All results below come from a machine-learned surrogate that estimates what the named method would give; none is a calculation or measurement. Some random noise has been added.

The table lists the surrogate r2SCAN segregation energy (minimum dopant energy over interface sites minus its energy within the semiconductor) for C on the Si sublattice at an interface site in the VN (rock salt)/Si(110) stack (remark: an idealized interface) as -0.6 eV.
Based on surrogate r2SCAN, the best-site segregation energy (interface minus semiconductor interior) for a substitutional Sn atom placed at the WNi4-on-Si(110) interface (remark: an idealized interface) is estimated at -0.2 eV.
In the surrogate r2SCAN description of substitutional Be on the Ge site at the Ag/Ge(110) interface (remark: an idealized interface), the best-site segregation energy is -0.3 eV.
The table lists the surrogate r2SCAN segregation energy (minimum dopant energy over interface sites minus its energy within the semiconductor) for the O_i defect where V3Sn meets Si(111) (remark: an idealized interface) as -0.3 eV.
Using surrogate r2SCAN, we find that the best-site segregation energy for an interface between TaAl3 and Si(001) containing an interstitial Fe atom (remark: an idealized interface) is -2.16 eV.
Property: segregation energy (negative when the best interface site is more stable than a site inside the semiconductor); system: a single Li interstitial at the interface that Si(110) forms with HfGe (FeB type) (remark: an idealized interface); surrogate r2SCAN value: -0.3 eV.
Result for Li at an interstitial site at an interface site in the HfZn2 (relaxed from COD 7221109)/Si(001) stack (remark: an idealized interface), surrogate r2SCAN level, best-site segregation energy: -0.86 eV.
If surrogate r2SCAN is used for the Ag_i defect at the buried interface of Pt-covered Si(111) (remark: an idealized interface), the resulting interfacial segregation energy (energy at the preferred interface site, taking the semiconductor interior as zero) is -3.3 eV.
